Approximate values from a learned model for real and hypothetical materials (not first-principles results):

We ran ML-DFT-r2SCAN on Au in Al at 650 K and found that its ΔG_seg at grain boundaries is -0.44 eV.
When Rh in Ru at 500 K is calculated with ML-DFT-r2SCAN, the ΔG_seg at grain boundaries is -0.19 eV.
We ran ML-DFT-r2SCAN on F in Co at 900 K and found that its ΔG_seg at grain boundaries is -1.24 eV.
We ran ML-DFT-r2SCAN on Cu with Ga in solid solution (450 K) and found that its ΔG_seg at grain boundaries is -0.23 eV.
When Ni in Rh at 900 K is calculated with ML-DFT-r2SCAN, the ΔG_seg at grain boundaries is -0.21 eV.
When Rh with Ca in solid solution (600 K) is calculated with ML-DFT-r2SCAN, the ΔG_seg at grain boundaries is -1.22 eV.
When Co with Sn in solid solution (750 K) is calculated with ML-DFT-r2SCAN, the ΔG_seg at grain boundaries is -0.64 eV.
When Ag with I in solid solution (550 K) is calculated with ML-DFT-r2SCAN, the ΔG_seg at grain boundaries is -0.64 eV.
We ran ML-DFT-r2SCAN on Ag with Ba in solid solution (400 K) and found that its ΔG_seg at grain boundaries is -1.46 eV.
We ran ML-DFT-r2SCAN on Pd with Ir in solid solution (600 K) and found that its ΔG_seg at grain boundaries is -0.14 eV.
We ran ML-DFT-r2SCAN on Tc-doped hcp-Co at 750 K and found that its ΔG_seg at grain boundaries is -0.22 eV.
We ran ML-DFT-r2SCAN on Ni with Rh in solid solution (800 K) and found that its ΔG_seg at grain boundaries is -0.24 eV.
We ran ML-DFT-r2SCAN on Al with H in solid solution (500 K) and found that its ΔG_seg at grain boundaries is -0.20 eV.
When O in Al at 500 K is calculated with ML-DFT-r2SCAN, the ΔG_seg at grain boundaries is -0.34 eV.
When Pd with O in solid solution (600 K) is calculated with ML-DFT-r2SCAN, the ΔG_seg at grain boundaries is -0.55 eV.
We ran ML-DFT-r2SCAN on Sn in Cu at 700 K and found that its ΔG_seg at grain boundaries is -0.61 eV.
When Al with Ir in solid solution (900 K) is calculated with ML-DFT-r2SCAN, the ΔG_seg at grain boundaries is -0.62 eV.
We ran ML-DFT-r2SCAN on W with La in solid solution (600 K) and found that its ΔG_seg at grain boundaries is -2.70 eV.
When Al with Pd in solid solution (450 K) is calculated with ML-DFT-r2SCAN, the ΔG_seg at grain boundaries is -0.39 eV.
When Cu with Ca in solid solution (500 K) is calculated with ML-DFT-r2SCAN, the ΔG_seg at grain boundaries is -1.39 eV.
We ran ML-DFT-r2SCAN on Cu with P in solid solution (700 K) and found that its ΔG_seg at grain boundaries is -0.85 eV.
When F in Cu at 400 K is calculated with ML-DFT-r2SCAN, the ΔG_seg at grain boundaries is -1.01 eV.
When Au with Ta in solid solution (600 K) is calculated with ML-DFT-r2SCAN, the ΔG_seg at grain boundaries is -0.16 eV.
When Al with P in solid solution (650 K) is calculated with ML-DFT-r2SCAN, the ΔG_seg at grain boundaries is -0.58 eV.
When Cu with I in solid solution (800 K) is calculated with ML-DFT-r2SCAN, the ΔG_seg at grain boundaries is -1.26 eV.
We ran ML-DFT-r2SCAN on Mo with In in solid solution (600 K) and found that its ΔG_seg at grain boundaries is -0.93 eV.
When Pt with I in solid solution (650 K) is calculated with ML-DFT-r2SCAN, the ΔG_seg at grain boundaries is -1.01 eV.
When Ag with Cr in solid solution (750 K) is calculated with ML-DFT-r2SCAN, the ΔG_seg at grain boundaries is -0.03 eV.
When Ge in Ni at 850 K is calculated with ML-DFT-r2SCAN, the ΔG_seg at grain boundaries is -0.36 eV.
We ran ML-DFT-r2SCAN on Y-doped hcp-Co at 700 K and found that its ΔG_seg at grain boundaries is -1.36 eV.
When Ti in Au at 400 K is calculated with ML-DFT-r2SCAN, the ΔG_seg at grain boundaries is -0.15 eV.
We ran ML-DFT-r2SCAN on W with Sb in solid solution (650 K) and found that its ΔG_seg at grain boundaries is -1.83 eV.